amorphous Ti55Al45 oxynitride with 41% N
functional: ML-r2SCAN+rVV10
remark: a learned potential made the glass
energy of formation from the elements: -2.49 eV atom⁻¹

LaCuTeS (space group P21/c), Cu vacancy
functional: ML-HSE06 hybrid DFT
remark: further charges may be stable
E(1-/0) - E_VBM: 0.01 eV

NaCoGe2O6 (space group C2/m), (001) surface
functional: ML-r2SCAN meta-GGA
surface energy: 0.52 J m-2

bilayer NiBr2
functional: ML-r2SCAN+rVV10
remark: this method failed a lab check
work of adhesion (Wad): 0.220 J m-2

Au(001) deposited on CaF2(110)
functional: ML-r2SCAN+rVV10
remark: this method failed a lab check
separation work: 0.49 J m-2

Cs2Rb2BeHgGe2Cl12 (space group P-1), (011) surface
functional: ML-r2SCAN+rVV10
ionization potential: 6.18 eV

tetragonal Ga14Fe3La2 (space group I4mm, #107)
functional: ML-r2SCAN meta-GGA
plasma energy: 2.13 eV

amorphous Al58Si35Ba7 oxynitride with 31% N
functional: ML-r2SCAN with HSE06's shift
remark: a learned potential made the glass; this method failed a lab check
predicted Tauc gap: 5.07 eV

monoclinic Mg12Na2KSb3As6 (space group Pc, #7), point defect K_i, at the chemical potential limit most favorable to the defect
functional: ML-r2SCAN+rVV10 with HSE06 band edges
remark: further charges may be stable
defect formation energy E^f for a mid-gap Fermi level: 1.24 eV

amorphous Si53Mg47 oxynitride with 20% N
functional: an ML model of a learned potential
volumetric mass density: 2.72 g/cm3

tetragonal Al4FeTb (space group I4/mmm, #139)
functional: ML-r2SCAN meta-GGA
shear elastic modulus: 66 GPa

β-Al0.25In0.5Ga1.25O3/β-Al0.75In0.25GaO3 heterojunction, strained to β-Ga2O3 (−201)
functional: an ML model of a dielectric-dependent hybrid+SOC
remark: this method failed a lab check
electron barrier from β-Al0.25In0.5Ga1.25O3 into β-Al0.75In0.25GaO3: 0.56 eV

AgCd4In7Sn4As16 (space group I-4), (103) surface
functional: ML-r2SCAN+rVV10
surface energy: 0.73 J m-2

GaSb/Al0.0625Ga0.9375As heterojunction, strained to AlSb (001)
functional: ML-HSE06+SOC
remark: this method failed a lab check
electron barrier from GaSb into Al0.0625Ga0.9375As: -0.67 eV

cubic SrHg(110) deposited on hexagonal CaAgP(10-10)
functional: ML-r2SCAN+rVV10 with HSE06 band edges
remark: this method failed a lab check
electron barrier height: 0.06 eV

Cu2HfO4 (space group P2/m)
functional: ML-r2SCAN meta-GGA
predicted bandgap: 0.62 eV